Surrogate-model predictions

[ML-predicted r²SCAN+rVV10] orthorhombic PdSe2(001)/cubic KTaO3(110) stack: interfacial work of separation = 0.4 J/m2
[ML-predicted r²SCAN+rVV10] cubic NaCl(110)/cubic BaF2(111) stack: interfacial work of separation = 0.4 J/m2
[ML-predicted r²SCAN+rVV10] R-3c Ni3C(01-12) on Pm-3m MgPd(111): interfacial work of separation = 3.1 J/m2
[ML-predicted r²SCAN+rVV10] cubic ZnGa2O4(100)/tetragonal CdGeAs2(100) stack: interfacial work of separation = 1.4 J/m2
[ML-predicted r²SCAN+rVV10] C2/m Nb2Se(001) on I4/mcm Mo2B(101): interfacial work of separation = 2.4 J/m2
[ML-predicted r²SCAN+rVV10] TiAl(101) on SrVO3(110) (cubic perovskite structure) (remark: this method has passed no lab check, and failed one on pairs that react): interfacial work of separation = 2.3 J/m2
[ML-predicted r²SCAN+rVV10] tetragonal WB(001)/PbFCl-type BaHBr(001) stack (remark: this method failed a lab check: work of separation): interfacial work of separation = 0.6 J/m2
[ML-predicted r²SCAN+rVV10] cubic Ge(111)/tetragonal AgLaOS(001) stack: interfacial work of separation = 1.3 J/m2
[ML-predicted r²SCAN+rVV10] orthorhombic Fe3C(010)/hcp Er(0001) stack: interfacial work of separation = 3.2 J/m2
[ML-predicted r²SCAN+rVV10] 1T-PtTe2(0001)/orthorhombic Co2Si(001) stack: interfacial work of separation = 1.6 J/m2
[ML-predicted r²SCAN+rVV10] tetragonal CoPt(001)/hexagonal AuSn(0001) stack: interfacial work of separation = 3.4 J/m2
[ML-predicted r²SCAN+rVV10] hexagonal Re(0001)/hexagonal BN(0001) stack (remark: this method failed a lab check: work of separation): interfacial work of separation = 0.7 J/m2
[ML-predicted r²SCAN+rVV10] tetragonal Nb3B2(100)/hexagonal Pd2Ge(10-10) stack: interfacial work of separation = 3.6 J/m2
[ML-predicted r²SCAN+rVV10] Sr(111) on IrO2(101) (rutile structure) (remark: this method has passed no lab check, and failed one on pairs that react): interfacial work of separation = 3.2 J/m2
[ML-predicted r²SCAN+rVV10] rhombohedral Ni3S2(01-12)/delafossite PtCoO2(01-12) stack: interfacial work of separation = 2.1 J/m2
[ML-predicted r²SCAN+rVV10] P63/mmc Nd(0001) on Im-3m Cs(110): interfacial work of separation = 0.5 J/m2
[ML-predicted r²SCAN+rVV10] trigonal Zr5Te6(10-10)/tetragonal MnIr(110) stack: interfacial work of separation = 2.6 J/m2
[ML-predicted r²SCAN+rVV10] bcc W(110)/tetragonal Cu2CdSiTe4(103) stack (remark: this method failed a lab check: work of separation): interfacial work of separation = 2.4 J/m2
[ML-predicted r²SCAN+rVV10] orthorhombic BaMgF4(010)/tetragonal Ba2ZnN2(110) stack: interfacial work of separation = 0.6 J/m2
[ML-predicted r²SCAN+rVV10] cubic YSe(100)/orthorhombic Y3Ge5(010) stack: interfacial work of separation = 1.2 J/m2
[ML-predicted r²SCAN+rVV10] cubic NiAl(111)/tetragonal K2PdCl4(100) stack (remark: this method failed a lab check: work of separation): interfacial work of separation = 0.9 J/m2
[ML-predicted r²SCAN+rVV10] hexagonal Tm(10-10)/cubic LuRh2(111) stack: interfacial work of separation = 4 J/m2
[ML-predicted r²SCAN+rVV10] tetragonal Ta3B2(110)/monoclinic CuAl(11-2) stack: interfacial work of separation = 4.1 J/m2
[ML-predicted r²SCAN+rVV10] antiperovskite Ti3AlN(100)/rhombohedral Ba2BiSbO6(01-12) stack (remark: this method failed a lab check: work of separation): interfacial work of separation = 1.3 J/m2